Estimates, from a fitted model

# ML-estimated modulus of compression [GPa]
potassium zinc cobalt fluoride K$_6$Zn$_3$Co$_4$F$_{20}$ = 74
Al$_2$Cu$_3$Si$_3$O$_{12}$ = 165
NaSbH$_3$NO$_3$ = 23.2
Sm3Y3SiO11 = 154
sodium tin oxide NaSn$_2$O$_4$ = 119
Sc2Se3 = 56
Zn0.8Fe0.2Se = 60
LiAsRh$_2$Au$_3$O$_8$ = 138
YCo$_2$B$_2$Se = 155
Be$_3$Al$_{1.94}$Cr$_{0.06}$Si$_6$O$_{18}$ = 174
CuO$_3$Ti = 90
zirconium tantalum germanide Zr$_2$Ta$_2$Ge$_3$ = 161
La0.15Gd0.85 = 34.6
intermetallic Cu$_3$Ga = 129
europium rubidium copper arsenide EuRbCu$_4$As$_4$ = 51
intermetallic CeNiGa$_5$ = 92
Ba2CuSi1.8Ge0.2O7 = 91
CaSn(GeO$_3$)$_3$ (P$\bar{6}$c2, #188) = 113
cobalt molybdenum lead oxide CoMo$_2$Pb$_{10}$O$_{17}$ = 45.8
zirconium scandium fluoride Zr$_{0.4}$Sc$_{0.46}$F$_{3.54}$ = 59
C$_2$Ti$_2$O$_7$ = 64
TiB$_{1.8715}$Al$_{0.0985}$ = 237
cesium rhodium arsenide CsRhAs (P$\bar{6}$2m, #189) = 26.6
Ge$_3$As$_4$ = 46.7